# A fitted model's guesses for real and hypothetical materials

Calculations on a MgAl2(211) slab in Fm-3m, No. 225 with ML-r2SCAN yield a surface energy of 0.87 J m-2.
With ML-r2SCAN+rVV10, we obtain for a CaSnP(100) slab in P4/nmm, No. 129 a surface energy of 0.71 J m-2.
With ML-r2SCAN, we obtain for a La5Sc5Al4As2(310) slab in I4/mcm, No. 140 a surface energy of 1.13 J m-2.
Calculations on a Rb2GeTe3O12(100) slab in P4332, No. 212 with ML-r2SCAN yield a surface energy of 1.08 J m-2.
Calculations on a La3PTe2(110) slab in Cmmm, No. 65 with ML-r2SCAN yield a surface energy of 0.81 J m-2.
With ML-r2SCAN, we obtain for an In3Fe8Zn(10-11) slab in R3m, No. 160 a surface energy of 1.43 J m-2.
Calculations on a CaPt2Ga2(001) slab in I4/mmm, No. 139 with ML-r2SCAN yield a surface energy of 1.11 J m-2.
Calculations on a CuNi2IrS6(10-2) slab in P21/c, No. 14 with ML-r2SCAN yield a surface energy of 0.67 J m-2.
With ML-r2SCAN, we obtain for a NbGa3In2(10-10) slab in P-3m1, No. 164 a surface energy of 0.80 J m-2.
With ML-r2SCAN, we obtain for a MnReCr2(101) slab in P4/mmm, No. 123 a surface energy of 2.68 J m-2.
With ML-r2SCAN, we obtain for a V2WB3(130) slab in Cmcm, No. 63 a surface energy of 3.24 J m-2.
Calculations on a Ti4CuZnN2(11-22) slab in P-6m2, No. 187 with ML-r2SCAN yield a surface energy of 1.89 J m-2.
Calculations on the (100) surface of YAsS in Pnma with ML-r2SCAN yield a surface energy of 0.69 J m-2.
With ML-PBEsol, we obtain for a Cu3Sn(110) slab in Pm-3m, No. 221 a surface energy of 1.16 J m-2.
Calculations on the (101) surface of YNiC in P42/mmc with ML-r2SCAN yield a surface energy of 1.75 J m-2.
Calculations on the (102) surface of TiZrSb in Pnma with ML-r2SCAN yield a surface energy of 1.51 J m-2.
Calculations on a CuSn2As3(13-3) slab in Cc, No. 9 with ML-r2SCAN+rVV10 yield a surface energy of 0.79 J m-2.
With ML-r2SCAN, we obtain for a Nb3Rh4Cu(100) slab in Pmma, No. 51 a surface energy of 2.21 J m-2.
With ML-r2SCAN, we obtain for a Hf6Co23(110) slab in Fm-3m, No. 225 a surface energy of 2.56 J m-2.
Calculations on the (10-1) surface of FrSeO2F in P21/m with ML-r2SCAN yield a surface energy of 0.12 J m-2.
Calculations on a Cu2Ru2Al3(001) slab in I4/mmm, No. 139 with ML-r2SCAN yield a surface energy of 1.56 J m-2.
With ML-r2SCAN, we obtain for a RbSnBi(10-10) slab in P63mc, No. 186 a surface energy of 0.32 J m-2.
Calculations on the (10-10) surface of Ba3AgBr5 in P-6m2 with ML-r2SCAN+rVV10 yield a surface energy of 0.32 J m-2.
With ML-r2SCAN, we obtain for a Li2Hf3Pd2PtIn3(010) slab in Imm2, No. 44 a surface energy of 1.57 J m-2.
Calculations on an YPt6Ga(001) slab in P4/mmm, No. 123 with ML-r2SCAN yield a surface energy of 1.70 J m-2.
With ML-r2SCAN, we obtain for the (21-30) surface of Hf2TeSe in P-6m2 a surface energy of 1.32 J m-2.
Calculations on a MoO3Cl(001) slab in P1, No. 1 with ML-r2SCAN yield a surface energy of 0.06 J m-2.
With ML-r2SCAN, we obtain for a HfSc2CoB3(001) slab in Cmcm, No. 63 a surface energy of 1.95 J m-2.
Calculations on a Ge3Se4(100) slab in Fd-3m, No. 227 with ML-r2SCAN+rVV10 yield a surface energy of 0.27 J m-2.
Calculations on an Y3ZnAg3Te5(0001) slab in R-3, No. 148 with ML-r2SCAN+rVV10 yield a surface energy of 0.41 J m-2.
With ML-r2SCAN+rVV10, we obtain for a TlAsSe2(10-1) slab in P21/c, No. 14 a surface energy of 0.26 J m-2.
Calculations on a SrBiAlSiO6(010) slab in Pm, No. 6 with ML-r2SCAN yield a surface energy of 1.06 J m-2.